rhombohedral ytterbium nickel selenide YbNi₆Se₈ in R3̄, #148
functional: ML-r²SCAN
electron spin polarisation at εF: 2 %

orthorhombic intermetallic Ce₃Mn₄In₄ in Immm, #71
functional: ML-r²SCAN
DOS at the Fermi level: 0.86 per eV per atom

Be2OS in I-42d
functional: ML-r²SCAN
wavenumber ν̃ of the most intense IR line: 674 cm-1

interface of AlAsSb (25% Sb) with InAsP (12.5% P) on GaAs(001)
functional: ML-HSE06 with spin–orbit coupling
estimated Eg(InAs₀.₈₇₅P₀.₁₂₅): 0.490 eV

monoclinic C₁₀H₄I₄N₂O₂ in C2/c, #15
functional: ML-r2SCAN+rVV10 shifted to the HSE06 gap
estimated absorption edge offset above Eg: 0.108 eV

CaV3In4Ag3S4O12 in P-1
functional: ML-r²SCAN
vibrational Helmholtz energy A_vib at 600 K: -94 meV/atom

tetragonal Ca₆Mn₆Nb₅Ge₉Ir₁₂ in P4̄m2, #115
functional: ML-r²SCAN
lightness in the CIE L*a*b* color space: 74.8

monoclinic bismuth chromium sulfide Bi₂CrS₄ in C2/m, #12
functional: ML-r2SCAN+rVV10
lower limit of lattice thermal conductivity: 0.421 W/m-K